These calculated values have been blurred a little, so none is exact.

The work of adhesion W_ad for rigid separation for a-HfO₂ with a Nb₃Al overlayer (remark: a learned potential made the glass), according to approximate r²SCAN, is 2.5 J m⁻².
Approximate r²SCAN+rVV10 with HSE06 band edges | the orthorhombic Au₂O₃(100)/fluorite CaF₂(111) interface | E_v(Au₂O₃) - E_v(CaF₂) | 2.81 eV
The binding energy E_b (neutral pair from neutral constituents, energy cost of separating the pair) that approximate HSE06 assigns to O-site Cl complexed with O-site N (Cl_O–N_O) in monoclinic Ga₂O₃ is about 2.4 eV.
For largely disordered Zr3Y on amorphous ZrO2 with 2 O/nm² between them (remark: a learned potential made the glass), we find the approximate r²SCAN work of adhesion W_ad for rigid separation to be 4.44 J m⁻².
With approximate r²SCAN, the work of adhesion W_ad for rigid separation for a-Al₂O₃ with a crystalline Ru₃Re overlayer (remark: a learned potential made the glass) is about 1.13 J m⁻².
Evaluating the metastable charge-state transition level (3+/2+) referenced to the VBM for C-site S complexed with H in an interstitial position (S_C–Hᵢ) in 4H-SiC (P6₃mc) (remark: S_C–H_i(+3) is lower with its parts further apart) with approximate r²SCAN gives about 0.8 eV.
Entry for Si on N's site next to Si on N's site in β-Si3N4 (P63/m): approximate HSE06 binding energy E_b (neutral pair from neutral constituents, energy cost of separating the pair) = 4.71 eV.
Approximate HSE06 puts the charge-state transition level (0/−) referenced to the VBM for Si-site Ge (Ge_Si) in quartz (SiO₂) (P3₂21) at about 7.2 eV.
With the approximate HSE06 functional, the charge-state transition level (−/2−) referenced to the VBM for a W vacancy defect (Vac_W) in 2H-WSe₂ (P6₃/mmc) works out to 0.96 eV.
The approximate r²SCAN number for the work of adhesion W_ad for rigid separation of a-Al₂O₃ with a crystalline OsRu overlayer, with 2 O/nm² at the interface (remark: a learned potential made the glass) is about 1.99 J m⁻².
For the partitioning energy (bulk Si₀.₇₅Ge₀.₂₅ minus bulk Si) for the Si₀.₇₅Ge₀.₂₅/Si(110) heterojunction with O incorporated interstitially at the interface (1.19×10¹⁴ per cm²) (remark: the alloy is an ordered stand-in), the approximate r²SCAN value is about -0.2 eV.
The approximate r²SCAN value of the E(impurity at interface) − E(impurity in bulk Ge) for the Ge/Si(110) heterostructure with an interfacial Ge or Si atom replaced by Mg (1.59×10¹⁴ per cm²) is 0.0 eV.
Here the band offset shift (GaAs − Ge) for Sn substituting for Ge at the interface between GaAs and the Ge(001) substrate (0.78×10¹⁴ per cm²) is given by approximate r²SCAN as about 0.0 eV.
With the approximate r²SCAN+rVV10 with HSE06 band edges functional, the E_v(WS₂) - E_v(MgCl₂) for MgCl2 on WS2 (remark: this method failed a lab check: barrier for holes) works out to 3.03 eV.
The table lists the approximate HSE06 binding energy E_b (Fermi level at the valence band maximum, energy cost of separating the pair) for Ga-site Be complexed with Ga-site Zn (Be_Ga–Zn_Ga) in CuAu-I ordered InGaAs₂ (P-4m2, an ordered alloy) as about 0.16 eV.
The approximate r²SCAN data give the 2D migration barrier in the (0 0 1) plane for Co migration by the interstitial mechanism in WSe2 (P63/mmc, bulk 2H, charge 0, unpaired electrons: 1) (remark: At the lowest form or the saddle a carrier is only weakly bound, and spreads over much of the supercell) as about 1.60 eV.
